- RhPd₂Y₃ [#191]: ML-r2SCAN predicted band gap 0.00 eV
- Sn₂TaC₂ [#15]: ML-PBEsol predicted band gap 0.00 eV
- Fe₄SiSn [#12]: ML-r2SCAN predicted band gap 0.00 eV
- TmCuS₂ [#62]: ML-r2SCAN (remark: 4f levels left out) predicted band gap 1.90 eV
- YPtAl₄ [#63]: ML-r2SCAN predicted band gap 0.00 eV
- Sr3Co2Si7 [Cmmm]: ML-r2SCAN predicted band gap 0.00 eV
- Be₃O₂F₄ [#5]: ML-r²SCAN+U predicted band gap 4.88 eV
- LaMoO4Cl [P-1]: ML-r2SCAN predicted band gap 3.23 eV
- Na₆BaO₄ [#137]: ML-r2SCAN predicted band gap 2.49 eV
- Ta₆V₉W₆O₃₇ [#60]: ML-r2SCAN predicted band gap 0.12 eV
- PuW₇O₁₆ [#25]: ML-vdW-DF-cx predicted band gap 0.00 eV
- C₁₂H₂₄B₂F₈Na₅NdO₂₁ [#155]: ML-r²SCAN+rVV10 (remark: 4f levels left out) predicted band gap 5.70 eV
- PtAuGaAg [#47]: ML-r2SCAN predicted band gap 0.00 eV
- Sn3W9Se20S4 [P-1]: ML-r²SCANh predicted band gap 1.24 eV
- LaNbAl₄Ag₂ [#146]: ML-r2SCAN predicted band gap 0.00 eV
- Y₂Pt₉Ga [#65]: ML-r2SCAN predicted band gap 0.00 eV